Estimates for ideal, clean interfaces

| compound | theory | remark | W_sep [J/m2] |
|---|---|---|---|
| C15 YPt2(111) deposited on trigonal MgAl2C2(0001) | ML-r2SCAN+rVV10 | this method failed a lab check: work of separation | 2.6 |
| cubic SrTiO3(100) deposited on monoclinic ZrSe3(001) | ML-r2SCAN+rVV10 | - | 0.5 |
| cubic ScPt3(100) deposited on trigonal Sm2O2S(0001) | ML-r2SCAN+rVV10 | this method failed a lab check: work of separation | 1.8 |
| B2 HoMg(110) deposited on cubic RbF(100) | ML-r2SCAN+rVV10 | this method failed a lab check: work of separation | 0.5 |
| Fm-3m BaS(100) on Fm-3m MgO(100) | ML-r2SCAN+rVV10 | - | 0.5 |
| tetragonal Mo3B2(100) deposited on tetragonal Hf3Si2(111) | ML-r2SCAN+rVV10 | - | 4.5 |
| Fm-3m Yb(111) on P-3m1 CaMg2Bi2(0001) | ML-r2SCAN+rVV10 | this method failed a lab check: work of separation | 1.2 |
| CaCu5-type YCo5(10-10) deposited on tetragonal NbP(101) | ML-r2SCAN+rVV10 | - | 3.9 |
| tetragonal V5Si3(100) deposited on SnSe(010) [Cmcm] | ML-r2SCAN+rVV10 | this method failed a lab check: work of separation | 2.4 |
| orthorhombic TiGe2(010) deposited on orthorhombic SrSn(010) | ML-r2SCAN+rVV10 | - | 1 |
| Pm-3m NbIr3(100) on P4/nmm HfSiS(001) | ML-r2SCAN+rVV10 | - | 2.5 |
| NaTl-type LiGa(100) deposited on cubic InAs(100) | ML-r2SCAN+rVV10 | this method failed a lab check: work of separation | 1.6 |